Please note that all values here are machine-learned estimates of the indicated method's results, not actual calculations or measurements. Some random noise has been added.

If you need the neutral-pair binding energy for a substitutional Nb atom and S at an interstitial site on neighbouring sites in C, estimated HSE06 gives 5.7 eV.
Entry for Te occupying one Si site placed at the Pt2Si (ThH2 type)-on-Si(111) interface (remark: an idealized interface): estimated r2SCAN segregation energy (negative when the best interface site is more stable than a site inside the semiconductor) = -2.42 eV.
The minimum segregation energy (interface minus semiconductor interior, at the most favourable site) for substitutional Se on the Ge site at the Ge(111) face beneath a layer of Ti2Ga3 (remark: an idealized interface), according to estimated r2SCAN, is about -2.49 eV.
Using estimated r2SCAN, we find that the segregation energy (minimum dopant energy over interface sites minus its energy within the semiconductor) for one Mo atom in an interstitial position sitting between the amorphous Al2Mg2O5 film and the Si(001) surface (remark: an idealized interface; a learned potential made the glass) is 0.7 eV.
Q: What is the estimated HSE06 neutral-pair binding energy (positive when the pair is more stable than its separate neutral parts) for the centre in zinc-blende CdTe resulting from the capture of an extra Zn atom between lattice sites by a vacancy left by a missing Te atom? A: 1.4 eV.
The estimated HSE06 defect-pair binding energy for Sr occupying one Ti site and H at an interstitial site on neighbouring sites in anatase TiO2 (remark: all defects neutral) is about 3.5 eV.
What does estimated r2SCAN give for the interface segregation energy of As occupying one Ge site at an interface site in the TaGe2 (CrSi2 type)/Ge(111) stack (remark: an idealized interface)? about -1.7 eV.
For reference, the estimated HSE06 pair binding energy (energy of the isolated neutral defects minus that of the neutral pair) for S occupying one O site with Bi substituting for Si as its nearest neighbour in HfSiO4 (I41/amd) is 0.6 eV.
We report the estimated r2SCAN interface segregation energy (lowest-energy interface site minus semiconductor bulk site) for an interstitial S atom located at the SiGe(110)/YPb2 (relaxed from COD 1523371) boundary (remark: an idealized interface) as -3.2 eV.
Applied to HfC(110) (rock salt structure) coated with V(110), with F impurities at 7.7e14 cm⁻² at the boundary (remark: this method has passed no lab check, and failed one on pairs that react), estimated r2SCAN+rVV10 gives the separation energy per unit area (after relaxation, impurity kept on the side that minimizes the energy) as 2.2 J/m².
